A fitted model's guesses for known or invented materials (not calculations):

[ML-r2SCAN+rVV10] Cu3Au(111)–1L-GaSe interface: work per unit area to rigidly separate the interface = 0.56 J m⁻²